Estimated by a model fitted to DFT

Q: What does surrogate r²SCAN+rVV10 give for the Ag(001)/BaO-terminated BaZrO3(001) interface (remark: this method failed a lab check: a work of adhesion's change between two substrates)?
A: The work of separation is 0.6 J/m².

Q: What does surrogate r²SCAN+rVV10 give for Nb(110) (Im-3m) grown on AuSn(10-10) (P63/mmc)?
A: The work of separation is 2.9 J/m².

Task: estimate the surrogate r²SCAN+rVV10 result for NiS(02-21) (R3m) grown on Ag2O(110) (Pn-3m) (remark: this method failed a lab check: work of separation).
Answer: work of separation 1.3 J/m²

Q: What does surrogate r²SCAN+rVV10 give for Pnnm PtGe2(101) on I4/mmm WSi2(101)?
A: The work of separation is 2.7 J/m².